A La substitutional on Zn in Zn2SnO4 (Imma) was studied in ML-r²SCAN with HSE06 band edges (remark: further charges may be stable), where its transition level above valence band (0/-1) equals 3.21 eV.

Within ML-r²SCAN+rVV10 with HSE06 band edges, Li on Hg's site in HgCd2Te3 (Cmc21) (remark: further charges may be stable) is found to have a transition level above valence band (0/-1) of 0.02 eV.

Within ML-r²SCAN with HSE06 band edges, a N substitutional on S in Ag2CdZn3Ga2S8 (P1) (remark: further charges may be stable) is found to have a transition level above valence band (0/-1) of 0.54 eV.

Within ML-DFT-HSE06, interstitial C in Si35C37 (P-4m2) (remark: further charges may be stable) is found to have a transition level above valence band (0/-1) of 2.15 eV.

Sn vacancy in Sr4Sn5GeO16 (R3m) was studied in ML-DFT-HSE06 (remark: further charges may be stable), where its transition level above valence band (0/-1) equals 1.94 eV.

Within ML-r²SCAN+rVV10 with HSE06 band edges, interstitial H in Cu2WS4 (I-42m) (remark: further charges may be stable) is found to have a transition level above valence band (0/-1) of 2.04 eV.

A Mg substitutional on Al in AlSb (P63mc) was studied in ML-DFT-HSE06 (remark: further charges may be stable), where its transition level above valence band (0/-1) equals 0.04 eV.

A vacancy on the O sublattice in Ca2GaTaO6 (I4/m) was studied in ML-DD-RSH-CAM (remark: further charges may be stable), where its transition level above valence band (0/-1) equals 5.88 eV.